Estimates from a network trained on simulations for possibly hypothetical materials:

compound & symmetry & case & functional & remark & result \\
\hline
W$_7$Zn$_3$ZrHf$_{16}$O$_{51}$ & C2, #5 & - & ML-r2SCAN+U & - & compression modulus 208 GPa \\
Nd$_4$Pr$_6$Te$_5$O$_{10}$ & P$\bar{3}$m1, #164 & temperature: 300 & ML-r2SCAN+rVV10 & - & isotope-pure κ$_{ph}$ at T = 300 K, averaged over directions (BTE, r2SCAN) 5 W m-1 K-1 \\
Ca3Pt2P4 & C2/m & (20-1) surface & ML-r²SCAN & - & surface formation energy 0.9 J/m² \\
amorphous 86Ga$_2$O$_3$·14La$_2$O$_3$ & - & - & ML-r2SCAN+rVV10 & a learned potential made the glass & density 5.4 g/cc \\
HfTe$_2$ & P$\bar{3}$c1, #165 & - & ML-r²SCAN & - & ħω_p 1.1 eV \\
amorphous 31.6Nb$_2$O$_5$-35.5TiO$_2$-32.9HfO$_2$ (mol%) & - & - & ML-r2SCAN+rVV10 & a learned potential made the glass & density 5.4 g/cc \\
La2AuZn3 & P-43m & - & ML-r²SCAN & - & ħω_p 3.5 eV \\
(0001)-oriented Bi$_{11}$Cd$_8$V$_{16}$ surface & R$\bar{3}$m, #166 & - & ML-PBEsol & - & surface formation energy 0.4 J/m² \\
KHNbO3F & P21 & - & ML-r²SCAN & - & formation energy -2.5 eV atom⁻¹ \\
Ga$_2$ZnO$_4$ & Cmcm, #63 & oxygen self-interstitial ($\mathrm{O_{i}}$) & ML-r2SCAN with HSE06 band edges & further charges may be stable & (0/1-) defect level above the top of the valence band 3.0 eV \\
W(110) on CaMoO4(001) (scheelite structure) & - & - & ML-r2SCAN+rVV10 with HSE06 band edges & - & Schottky barrier height for electrons 0.7 eV \\
a-Si$_{0.98}$La$_{0.02}$O$_{1.101}$N$_{0.593}$ & - & - & ML-r²SCAN & a learned potential made the glass & low-frequency dielectric constant 5.8 \\
BaGaTe2O7 & Ama2 & - & ML-r2SCAN+rVV10 & - & elastic shear modulus 47 GPa \\
C$_{10}$H$_{14}$S$_2$O$_6$ & C2, #5 & - & ML-r2SCAN+rVV10 & - & predicted E$_g$ 4.0 eV \\
BiScO3/K0.5Ag0.5TaO3 on SrSn0.25Ti0.75O3(001) & - & - & an ML model of a dielectric-dependent hybrid + SOC & this method failed a lab check & valence-band edge of the first layer above that of the second layer 0.6 eV \\
HfTa$_3$Si$_3$W & Cm, #8 & - & ML-r²SCAN & - & ħω_p 3.3 eV \\
KSr2Cl5 & I4/mcm & (111) surface, from the bulk band edges & ML-r2SCAN+rVV10 & - & ionization potential (IP) 7.2 eV \\
junction between GaSb and In$_{0.1875}$Al$_{0.8125}$As$_{0.0625}$P$_{0.9375}$ on GaAs$_{0.9375}$P$_{0.0625}$(001) & - & - & ML-HSE06 + SOC & this method failed a lab check & valence-band edge of the first layer above that of the second layer 2.0 eV \\
C10H10BrNS & P-1 & - & ML-r2SCAN+rVV10 & - & hole effective mass m$_p$* 7 m0 \\
junction between Ga$_{0.5}$In$_{0.5}$P and Ga$_{0.25}$Al$_{0.75}$As on GaAs(001) & - & - & ML-HSE06 + SOC & this method failed a lab check & conduction-band edge of the second layer above that of the first layer 0.1 eV \\
La$_6$Si$_3$GeBAs$_{10}$ & Pmm2, #25 & - & ML-r2SCAN+rVV10 & - & formation energy -1.0 eV atom⁻¹ \\
Ta$_3$NbC$_4$ & Pm$\bar{3}$m, #221 & neutral tantalum monovacancy (VTa), Ta-rich & ML-r²SCAN & - & defect formation enthalpy ΔH$_f$ 3.2 eV \\
OsLa$_2$C & I2$_1$2$_1$2$_1$, #24 & - & ML-r²SCAN & without LO-TO splitting & ω$_{max}$(Γ) 788 cm-1 \\
(100)-oriented ScYSe$_3$ surface & C2/m, #12 & - & ML-r²SCAN & - & surface formation energy 0.4 J/m² \\
CuYTe$_2$ & P2/m, #10 & - & ML-r²SCAN & - & m$_e$* 0.4 m0 \\
ZnSiAsP & I212121 & (012) surface, from the bulk band edges & ML-HSE06 & - & ionization potential (IP) 5.6 eV \\
film of cubic BAs(110) on hexagonal InGaO$_3$(11$\bar{2}$0) & - & - & ML-r2SCAN+rVV10 with HSE06 band edges & - & valence-band edge of the film above that of the substrate 3.0 eV \\
amorphous Ge31Ga6Se63 & - & - & ML-r2SCAN+D3 & a learned potential made the glass & energy of formation per atom -0.2 eV atom⁻¹ \\
Ca & R$\bar{3}$m, #166 & dilute Hf impurity & ML-r2SCAN+rVV10 & - & E$_{sol}$ relative to the pure solute element 1.3 eV \\
amorphous 53ZrO$_2$-47ZnO (mol%) & - & - & ML-r2SCAN+rVV10 & a learned potential made the glass & density 5.5 g/cc \\
GdGeO$_3$ & Pnma, #62 & neutral oxygen monovacancy (VO), O-rich & ML-r2SCAN+U & - & defect formation enthalpy ΔH$_f$ 4.5 eV \\
BaGe$_2$O$_5$ & Cmce, #64 & cobalt-for-germanium substitution (CoGe), under the most favorable growth conditions for the defect & ML-r2SCAN with HSE06 band edges & further charges may be stable & energy of defect formation with the Fermi level at the gap centre 0.8 eV \\